# Values estimated by a neural network for possibly hypothetical materials

ML-r2SCAN+rVV10 gives C4H3NaN2O2S (space group P2/c) a ΔE(VB1–VB2) of 0.00 eV.
ML-r2SCAN + SOC predicts that Ca2 Cl1 O3 Sc1 (space group P4/nmm) has a magnitude of the conduction-band spin splitting of 0 meV.
ML-r²SCAN gives Nb1 W3 (space group R3) a cohesive energy with SOC of 7.3 eV atom⁻¹.
ML-r²SCAN predicts that Cu2 Sc1 Ti1 (space group Fm-3m) has an imaginary dielectric function ε_2 (interband only) at 1.5 eV of 12.